compound	theory	result
Na<sub>2</sub>O(111)/SrF<sub>2</sub>(110)	ML-r2SCAN+rVV10 with HSE06 band edges	valence band offset (Na<sub>2</sub>O relative to SrF<sub>2</sub>) 4.15 eV
Ba<sub>2</sub>CaWO<sub>6</sub>(112)/RbAu(100)	ML-r2SCAN+rVV10 with HSE06 band edges	valence band offset (Ba<sub>2</sub>CaWO<sub>6</sub> relative to RbAu) -2.70 eV
Fm-3m LiI(100) on Fd-3m Ge(110)	ML-r2SCAN+rVV10 with HSE06 band edges	valence band offset (LiI relative to Ge) -2.22 eV
TiO<sub>2</sub>(101) [P4<sub>2</sub>/mnm]/ZnO<sub>2</sub>H<sub>2</sub>(001)	ML-r2SCAN+rVV10 with HSE06 band edges	valence band offset (TiO<sub>2</sub> relative to ZnO<sub>2</sub>H<sub>2</sub>) 1.01 eV
NaMgF<sub>3</sub>(001)/Sb<sub>2</sub>Te<sub>3</sub>(0001)	ML-r2SCAN+rVV10 with HSE06 band edges	valence band offset (NaMgF<sub>3</sub> relative to Sb<sub>2</sub>Te<sub>3</sub>) -5.44 eV
MgO<sub>2</sub>H<sub>2</sub>(0001)/InPO<sub>4</sub>(010)	ML-r2SCAN+rVV10 with HSE06 band edges	valence band offset (MgO<sub>2</sub>H<sub>2</sub> relative to InPO<sub>4</sub>) 3.07 eV
InGa<sub>3</sub>N<sub>4</sub>(010) [wurtzite (11-20)]/Ge(111), coincidence cell 3	ML-r2SCAN+rVV10 with HSE06 band edges	valence band offset (InGa<sub>3</sub>N<sub>4</sub> relative to Ge) -1.77 eV
Fm-3m MgO(100) on Fm-3m CaF2(111)	ML-r2SCAN+rVV10 with HSE06 band edges	valence band offset (MgO relative to CaF<sub>2</sub>) 3.53 eV